LiCu2PS4 [No. 31], vacancy on the sulfur sublattice (V_S), at the defect's most favorable μ limit / ML-r2SCAN with HSE06 band edges (remark: further charges may be stable) / formation energy ΔEf with the Fermi level at the center of the bandgap: 1.35 eV
ordered Sc2Se0.5S2.5 [No. 8], zirconium-for-scandium substitution (Zr_Sc) / an ML model of the study of a defect (r2SCAN+rVV10, against HSE06's band edges) (remark: further charges may be stable) / defect formation energy at mid-gap under the most favorable growth conditions: -0.77 eV
ordered BeAlZn0.5Cd0.5AgS4 [No. 82], silver-on-aluminum antisite defect (Ag_Al), at the defect's most favorable μ limit / ML-r2SCAN with HSE06 band edges (remark: further charges may be stable) / formation energy ΔEf with the Fermi level at the center of the bandgap: 0.87 eV
strontium tin sulfide (Sr2SnS4) [No. 40], interstitial hydrogen atom (H_i), at the defect's most favorable μ limit / ML-r2SCAN+rVV10 with HSE06 band edges (remark: further charges may be stable) / formation energy ΔEf with the Fermi level at the center of the bandgap: 1.24 eV
SrMgSn intermetallic [No. 62], nickel-for-tin substitution (Ni_Sn), at the defect's most favorable μ limit / ML-r2SCAN with HSE06 band edges (remark: further charges may be stable) / formation energy ΔEf with the Fermi level at the center of the bandgap: 1.52 eV
gallium aluminum oxide (GaAlO3) [No. 12], silicon-for-aluminum substitution (Si_Al), at the defect's most favorable μ limit / ML-r2SCAN with HSE06 band edges (remark: further charges may be stable) / formation energy ΔEf with the Fermi level at the center of the bandgap: -0.27 eV
Ca2As2O7 [No. 74], interstitial calcium (Ca_i), at the defect's most favorable μ limit / ML-r2SCAN with HSE06 band edges (remark: further charges may be stable) / formation energy ΔEf with the Fermi level at the center of the bandgap: 4.09 eV
zirconium tin oxide (ZrSnO4) [No. 15], tin-on-zirconium antisite defect (Sn_Zr), at the defect's most favorable μ limit / ML-r2SCAN with HSE06 band edges (remark: further charges may be stable) / formation energy ΔEf with the Fermi level at the center of the bandgap: 0.48 eV
La2O2Te [No. 139], nitrogen-for-oxygen substitution (N_O), at the defect's most favorable μ limit / ML-r2SCAN with HSE06 band edges (remark: further charges may be stable) / formation energy ΔEf with the Fermi level at the center of the bandgap: -0.25 eV
Ca23InPaW7O48 [No. 1], platinum-for-protactinium substitution (Pt_Pa), at the defect's most favorable μ limit / ML-r2SCAN with HSE06 band edges (remark: further charges may be stable) / formation energy ΔEf with the Fermi level at the center of the bandgap: 0.89 eV
mercury beryllium selenide (HgBeSe2) [No. 122], vacancy on the selenium sublattice (V_Se), at the defect's most favorable μ limit / ML-r2SCAN+rVV10 with HSE06 band edges (remark: further charges may be stable) / formation energy ΔEf with the Fermi level at the center of the bandgap: 1.45 eV
calcium tungsten oxide (Ca3WO6) [No. 148], nitrogen-for-oxygen substitution (N_O), at the defect's most favorable μ limit / ML-r2SCAN with HSE06 band edges (remark: further charges may be stable) / formation energy ΔEf with the Fermi level at the center of the bandgap: 2.11 eV
mercury beryllium selenide (Hg4BeSe5) [No. 82], interstitial rhodium atom (Rh_i) / an ML model of the study of a defect (r2SCAN+rVV10, against HSE06's band edges) (remark: further charges may be stable) / defect formation energy at mid-gap under the most favorable growth conditions: 1.54 eV
lithium rhenium oxide (Li5ReO6) [No. 12], niobium-for-lithium substitution (Nb_Li), at the defect's most favorable μ limit / ML-r2SCAN with HSE06 band edges (remark: further charges may be stable) / formation energy ΔEf with the Fermi level at the center of the bandgap: -1.70 eV
ordered Mg0.5Cd0.5O [No. 8], carbon-for-oxygen substitution (C_O), at the defect's most favorable μ limit / ML-r2SCAN with HSE06 band edges (remark: further charges may be stable) / formation energy ΔEf with the Fermi level at the center of the bandgap: 4.82 eV
Y3ONSe2 [C2/m], Ba on Y's site, in the growth that favours it most / ML-r2SCAN with HSE06 band edges (remark: further charges may be stable) / formation energy ΔEf with the Fermi level at the center of the bandgap: 2.03 eV
GeP [C2/m], Si on P's site, in the growth that favours it most / ML-r2SCAN+rVV10 with HSE06 band edges (remark: further charges may be stable) / formation energy ΔEf with the Fermi level at the center of the bandgap: 0.97 eV
barium magnesium molybdenum oxide (Ba2MgMoO6) [No. 15], zinc-for-magnesium substitution (Zn_Mg), at the defect's most favorable μ limit / ML-r2SCAN with HSE06 band edges (remark: further charges may be stable) / formation energy ΔEf with the Fermi level at the center of the bandgap: 0.18 eV
Bi2S2O5(SO3)2 [No. 14], erbium-for-bismuth substitution (Er_Bi), at the defect's most favorable μ limit / ML-r2SCAN with HSE06 band edges (remark: further charges may be stable) / formation energy ΔEf with the Fermi level at the center of the bandgap: 0.42 eV
barium bismuth telluride (Ba4Bi2Te) [No. 150], antimony-for-tellurium substitution (Sb_Te), at the defect's most favorable μ limit / ML-r2SCAN with HSE06 band edges (remark: further charges may be stable) / formation energy ΔEf with the Fermi level at the center of the bandgap: 0.19 eV
CdSnSbP [No. 9], oxygen-for-phosphorus substitution (O_P), at the defect's most favorable μ limit / ML-r2SCAN+rVV10 with HSE06 band edges (remark: further charges may be stable) / formation energy ΔEf with the Fermi level at the center of the bandgap: 1.93 eV
SnP2N4 [Cmm2], Fe on P's site / an ML model of the study of a defect (r2SCAN+rVV10, against HSE06's band edges, with one trapped carrier's self-interaction removed) (remark: further charges may be stable) / defect formation energy at mid-gap under the most favorable growth conditions: 1.80 eV
bismuth ruthenium sulfide (BiRuS) [No. 61], interstitial bismuth (Bi_i), at the defect's most favorable μ limit / ML-r2SCAN+rVV10 with HSE06 band edges (remark: further charges may be stable) / formation energy ΔEf with the Fermi level at the center of the bandgap: 4.61 eV
CdCaO2 [Pna21], interstitial Cd, in the growth that favours it most / ML-r2SCAN with HSE06 band edges (remark: further charges may be stable) / formation energy ΔEf with the Fermi level at the center of the bandgap: 0.51 eV